We used a machine-learned model to estimate what the named method would give for every value below; these are not calculations or measurements. Some random noise has been added.

For reference, the ML-estimated r2SCAN+rVV10 relaxed work of separation (impurity left on the energetically preferred surface) for Mg(0001) in contact with YSi(010) (CrB structure) across an interface containing 1.2e15 atoms/cm² of Cl (remark: this method has passed no lab check, and failed one on pairs that react) is about 0.9 J/m2.
For the Sn-on-Si substitution at the interface between Yb3Ge5 and Si(111) (remark: an idealized interface), the bulk-to-interface transfer energy (dopant energy at the best interface site minus that in the semiconductor) expected from ML-estimated r2SCAN is -0.2 eV.
Property: minimum segregation energy (interface minus semiconductor interior, at the most favourable site); system: the S interstitial at the interface that Si(111) forms with ZrMo2 (remark: an idealized interface); ML-estimated r2SCAN value: -1.8 eV.
With the ML-estimated r2SCAN functional, the relaxed adhesion energy (work per area to split the interface, minimized over which surface keeps the impurity) for Sb(0001)/AlN(11-20) (wurtzite structure) with Mg at a dose of 5.6e14 cm^-2 between film and substrate (remark: not checked against measurements) works out to about 0.95 J/m².
The entry for a defect pair in monolayer MoS2 with a single Bi atom replacing S next to substitutional Li on the Mo site records the ML-estimated HSE06 binding energy (energy released when two neutral defects form a neutral pair) as about 1.3 eV.
The ML-estimated r2SCAN interfacial dopant segregation energy for one Mn atom in an interstitial position located at the Ge(001)/TaCr2 (relaxed from COD 1527318) boundary (remark: an idealized interface) is -2.7 eV.
Method: ML-estimated HSE06; property: neutral complex binding energy; structure: the S interstitial immediately neighbouring interstitial Zr in germanium; value: about 1.19 eV.
Based on ML-estimated r2SCAN+rVV10, the interfacial work of separation for rutile-type OsO2(110) coated with Au(001), with P at an areal density of 6.2 nm^-2 at the boundary (remark: this method has passed no lab check, and failed one on pairs that react) is estimated at 1.7 J/m2.
